## RhLa2 (Immm)
ML-r²SCAN results
elastic constant (C13): 28 GPa